Predictions of a model fitted to DFT:

We ran ML-r²SCAN+U on monoclinic Na18Fe4PdCO16 (P2) and found that its average electron effective mass is 10.6 mₑ.
When Rb6Ba2Gd2Al6O17 (C222) is calculated with ML-r2SCAN, the average electron effective mass is 0.49 mₑ.
When monoclinic C2H3AgS6O2 (P21/c) is calculated with ML-r²SCAN+rVV10, the average electron effective mass is 3.7 mₑ.
We ran ML-r2SCAN on Ag3Y3HfTe8 (C2/m) and found that its average electron effective mass is 0.55 mₑ.
We ran ML-r²SCAN+U on triclinic Sr4Cr2Fe3CuO12 (P1) and found that its average electron effective mass is 6.7 mₑ.
When rhombohedral Pb4TlSb3O13 (R3m) is calculated with ML-r2SCAN, the average electron effective mass is 0.38 mₑ.
When cubic PbMg15Te16 (I-43m) is calculated with ML-r2SCAN, the average electron effective mass is 0.44 mₑ.
When monoclinic MnIn2Zr2Se6 (C2/m) is calculated with ML-r²SCAN+rVV10, the average electron effective mass is 0.84 mₑ.
We ran ML-HSE06 with spin-orbit coupling where it matters, over all directions on tetragonal TlSc5S8 (I4/mmm) (carriers: electrons) and found that its average electron effective mass is 0.76 mₑ.
We ran ML-r²SCAN+rVV10 on hexagonal Rb6MoP4 (P63mc) and found that its average electron effective mass is 2.38 mₑ.
We ran ML-r²SCAN+rVV10 on triclinic Bi2BeS4 (P1) and found that its average electron effective mass is 0.50 mₑ.
When monoclinic Na2SrCeS4 (P2/m) is calculated with ML-r²SCAN+rVV10, the average electron effective mass is 31 mₑ.
We ran ML-r2SCAN on monoclinic BiCdB5O10 (P21/c) and found that its average electron effective mass is 2.60 mₑ.
When monoclinic C7O6CuN5 (P21) is calculated with ML-r²SCAN+rVV10, the average electron effective mass is 10.3 mₑ.
When orthorhombic Sr2InRhO5 (Cmc21) is calculated with ML-r2SCAN, the average electron effective mass is 0.70 mₑ.
When monoclinic CrC6O4Cl2·3H2O (C2/c) is calculated with ML-r²SCAN+U+rVV10, the average electron effective mass is 5.5 mₑ.
We ran ML-r2SCAN on tetragonal Zn5O4S (I-4) and found that its average electron effective mass is 0.203 mₑ.
When CaRh2O2(OH)4 (C2/c) is calculated with ML-r2SCAN, the average electron effective mass is 1.57 mₑ.
We ran ML-r2SCAN on PbRuTeO6 (P312) and found that its average electron effective mass is 8.9 mₑ.
When orthorhombic SrB4Se7 (Pmn21) is calculated with ML-r2SCAN, the average electron effective mass is 0.63 mₑ.
We ran ML-r²SCAN+rVV10 on rhombohedral RbNa2BiCl6 (R3) and found that its average electron effective mass is 2.60 mₑ.
When triclinic PuC4O4F6 (P-1) is calculated with ML-r²SCAN+rVV10, the average electron effective mass is 35 mₑ.
We ran ML-r²SCAN+U on monoclinic ScMnCr2O8 (C2/m) and found that its average electron effective mass is 3.0 mₑ.
When monoclinic CsTaOF4 (C2) is calculated with ML-r²SCAN+rVV10, the average electron effective mass is 6.5 mₑ.
When trigonal NiPtBr6 (P-31c) is calculated with ML-r²SCAN+U+rVV10, the average electron effective mass is 4.5 mₑ.
When tetragonal BeGeP2 (I-42d) is calculated with ML-r2SCAN, the average electron effective mass is 0.38 mₑ.
We ran ML-r2SCAN on monoclinic MnGeSi2N5 (P21/m) and found that its average electron effective mass is 2.64 mₑ.
When triclinic Mo2O5F2 (P1) is calculated with ML-r²SCAN+U+rVV10, the average electron effective mass is 1.45 mₑ.
We ran ML-r2SCAN on monoclinic Ca3FeO4 (Cm) and found that its average electron effective mass is 0.86 mₑ.
We ran ML-r2SCAN on orthorhombic LaCrOS2 (Pnma) and found that its average electron effective mass is 1.14 mₑ.
When tetragonal ordered CsBaSb0.5P0.5 (P4mm) is calculated with ML-r²SCAN+rVV10, the average electron effective mass is 0.36 mₑ.
We ran ML-r²SCAN+rVV10 on orthorhombic RbK2Mn2Cl7 (Imm2) and found that its average electron effective mass is 2.17 mₑ.